Estimates for ideal, clean interfaces

1. ScS(100)/Mo₂GaC(0001) interface: ML-r²SCAN+rVV10 work of separation 2.6 J/m²
2. LiPd(10-10)/AlInP₂(001) [zincblende (100)] interface: ML-r²SCAN+rVV10 (remark: this method failed a lab check: work of separation) work of separation 2.2 J/m²
3. Co₂MnSi(111)/HfH₂(112) interface: ML-r²SCAN+rVV10 work of separation 3.5 J/m²
4. LiI(111)/Y₃TaO₇(110) interface: ML-r²SCAN+rVV10 work of separation 1 J/m²
5. BaWO₄(101)/hexagonal CdS(10-10) interface: ML-r²SCAN+rVV10 work of separation 0.6 J/m²
6. LaTe(100)/NaCl(100) interface: ML-r²SCAN+rVV10 (remark: this method failed a lab check: work of separation) work of separation 0.2 J/m²
7. Ni₂Si(001)/ZrSi₂(001) interface: ML-r²SCAN+rVV10 work of separation 3.8 J/m²
8. IrO₂(101)/Sr₂Sn(101) interface: ML-r²SCAN+rVV10 (remark: this method failed a lab check: work of separation) work of separation 3 J/m²